Surrogate-model predictions

ML-predicted r2SCAN+rVV10 predicts that PbTi3O7(001)/AlP(111)A has a work of interfacial separation of 1.84 J/m².
ML-predicted r2SCAN+rVV10 gives MgGeAs2(110)/CaO(100) a work of interfacial separation of 0.51 J/m².
ML-predicted r2SCAN+rVV10 gives Hf(0001) on MoO2(100) (tugarinovite structure) (remark: this method has passed no lab check, and failed one on pairs that react) a work of separation (WoS) of 3.8 J/m².
ML-predicted r2SCAN+rVV10 gives InGaSb2(100) [zincblende (110)]/KMgF3(110) a work of interfacial separation of 0.41 J/m².
ML-predicted r2SCAN+rVV10 gives Sr(0001)/PtSe2(0001) a work of interfacial separation of 1.37 J/m².
ML-predicted r2SCAN+rVV10 predicts that W(110) on PbF2(111) (fluorite structure) (remark: this method failed a lab check: a work of adhesion's change between two substrates) has a work of separation (WoS) of 1.07 J/m².
ML-predicted r2SCAN+rVV10 predicts that TiAlN2(110) [rock salt (100)]/Li2Se(110) (remark: this method failed a lab check: work of separation) has a work of interfacial separation of 0.56 J/m².
ML-predicted r2SCAN+rVV10 predicts that Ag2O(100)/PdS(001) has a work of interfacial separation of 1.93 J/m².
ML-predicted r2SCAN+rVV10 gives Sc(0001) on NiSi2(110) (fluorite structure) (remark: this method has passed no lab check, and failed one on pairs that react) a work of separation (WoS) of 3.78 J/m².
ML-predicted r2SCAN+rVV10 predicts that Os(0001)/ZnO(10-10) (remark: this method failed a lab check: work of separation) has a work of interfacial separation of 1.92 J/m².
ML-predicted r2SCAN+rVV10 gives Fd-3m YRh2(111) on P-3m1 Pr2O2Se(0001) (remark: this method failed a lab check: work of separation) a work of interfacial separation of 1.74 J/m².
ML-predicted r2SCAN+rVV10 gives Ni3P(100)/VH2(110) a work of interfacial separation of 3.18 J/m².
ML-predicted r2SCAN+rVV10 gives Cu3NbSe4(100)/Ba2OTe(001) a work of interfacial separation of 0.73 J/m².
ML-predicted r2SCAN+rVV10 predicts that YNi2(111)/HfRu(100) has a work of interfacial separation of 3.84 J/m².
ML-predicted r2SCAN+rVV10 gives YIr2(111)/ZrB2(0001) a work of interfacial separation of 5.53 J/m².
ML-predicted r2SCAN+rVV10 gives I4/mcm RbN3(100) on Fm-3m HfO2(111) a work of interfacial separation of 0.56 J/m².
ML-predicted r2SCAN+rVV10 predicts that Co2AlSi2(0001)/AlB2-type YSi2(11-20) has a work of interfacial separation of 2.4 J/m².
ML-predicted r2SCAN+rVV10 predicts that LuS(100)/Bi2SiO5(110) (remark: this method failed a lab check: work of separation) has a work of interfacial separation of 1.73 J/m².
ML-predicted r2SCAN+rVV10 gives VB2(10-11)/ScTe(10-13) a work of interfacial separation of 2.26 J/m².
ML-predicted r2SCAN+rVV10 predicts that P-3m1 Ta2C(10-10) on Cmcm InVO4(011) (remark: this method failed a lab check: work of separation) has a work of interfacial separation of 3.12 J/m².
ML-predicted r2SCAN+rVV10 predicts that BaAg5(10-10)/CsF(100) (remark: this method failed a lab check: work of separation) has a work of interfacial separation of 0.41 J/m².
ML-predicted r2SCAN+rVV10 predicts that Cu(111) on ScN(001) (rock salt structure) (remark: this method failed its lab check) has a work of separation (WoS) of 1.56 J/m².
ML-predicted r2SCAN+rVV10 predicts that Ru(0001)/PtS(101) (remark: this method failed a lab check: work of separation) has a work of interfacial separation of 2.82 J/m².
ML-predicted r2SCAN+rVV10 predicts that Pnma Ni2Si(100) on Fm-3m SrCl2(110) (remark: this method failed a lab check: work of separation) has a work of interfacial separation of 0.93 J/m².
ML-predicted r2SCAN+rVV10 predicts that Amm2 BaTiO3(010) on Cmce BaSiN2(010) has a work of interfacial separation of 0.59 J/m².
ML-predicted r2SCAN+rVV10 predicts that Ni3Si(100)/MgAg(110) has a work of interfacial separation of 3.23 J/m².
ML-predicted r2SCAN+rVV10 predicts that Os(0001) on TiC(110) (rock salt structure) (remark: this method has passed no lab check, and failed one on pairs that react) has a work of separation (WoS) of 5.41 J/m².
ML-predicted r2SCAN+rVV10 gives MgPd(111)/TaB2(0001) a work of interfacial separation of 3.37 J/m².
ML-predicted r2SCAN+rVV10 predicts that CrB(010)/Cu(100) has a work of interfacial separation of 3.56 J/m².
ML-predicted r2SCAN+rVV10 gives I4/mmm TaNi2(001) on P6/mmm MgB2(10-11) a work of interfacial separation of 3.77 J/m².
ML-predicted r2SCAN+rVV10 gives C2/m TiO(20-1) on I41/amd Mo2N(001) a work of interfacial separation of 4 J/m².
ML-predicted r2SCAN+rVV10 gives tetragonal MoO2(001)/Ca2Ge(011) (remark: this method failed a lab check: work of separation) a work of interfacial separation of 2.05 J/m².